A fitted model's guesses.

Calculations on Ca₂RuPt₃Ge₄ (P4̄m2, No. 115) with ML-DFT (r2SCAN) yield an estimated band gap of 0.00 eV. With ML-r²SCAN, without spin-orbit coupling, over all directions, we obtain for Cd5SeS4 (I-4m2) an average electron effective mass of 0.153 mₑ. Calculations on YVBr₃ (R3̄, No. 148) with ML-r²SCAN+rVV10 yield a bulk modulus K of 20.3 GPa. Calculations on the yttrium oxide (110) (bixbyite type)–cobalt aluminide (110) interface with ML-r²SCAN+rVV10 (remark: this method failed a lab check) yield a work of separation W_sep of 1.31 J m⁻². With ML-DFT (r2SCAN), we obtain for Rb₂Mo₃O₁₀ (C2/c, No. 15) an ion-clamped dielectric constant of 3.01. Calculations on the cadmium (101̄0)/ML bismuth oxyiodide contact with ML-r²SCAN+rVV10 yield a rigid work of separation of 0.30 J m⁻². Calculations on a neutral O vacancy in AlAsO4 (C2/m) (O-rich) with ML-DFT (r2SCAN) yield a defect formation energy of 2.74 eV. Calculations on lead sulfide (100) on a calcium hydride (011) substrate with ML-r²SCAN+rVV10 with HSE06 band edges yield a valence band offset (PbS relative to CaH₂) of 1.76 eV. Calculations on amorphous SiSrON (32.7 at.% Si, 4 at.% Sr, 50.6 at.% O and 12.6 at.% N) with ML-hybrid DFT (HSE06) (remark: a learned potential made the glass) yield an estimated bandgap with tail states of 4.59 eV. Calculations on Y2SeSF2 (Cc) with ML-DFT (r2SCAN) yield an ε(0) of 15.2. Calculations on a (0001) slab of FeBi₂Se₄ (P3̄m1, No. 164) with ML-r²SCAN+rVV10 yield an ionization energy of 5.13 eV. With ML-r²SCAN+rVV10, we obtain for CsSb₃Se₅ (P2₁/c, No. 14) an ε(0) of 28.6. Calculations on the cobalt monosilicide (001) (FeSi type)–lead (111) interface with ML-r²SCAN+rVV10 (remark: this method failed a lab check) yield a work of separation W_sep of 1.58 J m⁻². With ML-r²SCAN+rVV10, we obtain for Ca₂VTe₂Mo₂ (Fd3̄m, No. 227) an estimated band gap of 0.00 eV. Calculations on a neutral vacancy on the P sublattice in ordered Ga₀.₇₅Al₀.₂₅P (P4̄3m, No. 215) (phosphorus chemical potential at its upper limit) with ML-DFT (r2SCAN) yield a defect formation energy of 4.30 eV. With ML-DFT (r2SCAN), we obtain for a V₃Ti gate electrode on a-ZrO₂ (remark: a learned potential made the glass) an unrelaxed work of adhesion of 4.22 J m⁻². Calculations on a (1 1 0) slab of Fr₂AlSb₂ (Cmcm, No. 63) (from the bulk band edges) with ML-r²SCAN+rVV10 yield an ionization energy of 2.62 eV. With ML-r²SCAN with HSE06 band edges, we obtain for Au on the Zn site in Zn₃Si₅Au₆S₂₀ (Pmn2₁, No. 31) (remark: further charges may be stable) a trap level E_t − E_v (0/-1) of 0.65 eV. With ML-DFT (r2SCAN), we obtain for Sc₄ZnOCu₂ (P4₂/nnm, No. 134) a plasma energy ħω_p of 3.34 eV. With ML-r²SCAN+rVV10, we obtain for RbLuS₂ (0001)/SiC₂N₄ (110) (remark: this method failed a lab check) a work of separation W_sep of 0.30 J m⁻². Calculations on GaMgPtAg (P21/c) with ML-DFT (r2SCAN) yield a bulk modulus K of 110 GPa. Calculations on NpWCo (Imma, No. 74) with ML-r²SCAN, quasi-harmonic to first order yield a direction-averaged linear expansion coefficient α_L(300 K) computed with the r2SCAN functional of 8.5 10⁻⁶/K. With ML-r²SCAN+rVV10 with HSE06 band edges, we obtain for the calcium titanate (100) (orthorhombic perovskite type)–silver (111) interface an n-SBH of 0.29 eV. With ML-r²SCAN+rVV10, we obtain for Bi₅S₈ (C2/m, No. 12) an estimated band gap of 0.00 eV.